Machine-learning estimates, not calculations

With ML-predicted r2SCAN+rVV10, we obtain for Im-3m Nb(110) on P6222 NbGe2(10-10) a work of separation (WoS) of 3.69 J/m^2.